Estimates, from a fitted model

# ML-estimated band gap [electronvolts]; ML-estimated energy of formation [eV per atom]
CuC0.952S0.952N0.9Br0.1 = 3.75 0.14
orthorhombic Mo2SCl2 [Cmcm, No. 63] = 1.76 -0.92
GdInO2.4Te0.6 = 1.90 -2.53
Ga3SiNa3Se8 = 2.82 -0.96
Mg2As1.67P0.33O7 = 5.71 -2.29
ErScSe3 = 1.39 -1.99
cubic Ga0.9In0.1P [F-43m, No. 216] = 2.25 -0.49
Na4ZnSi2Se6 = 2.86 -1.02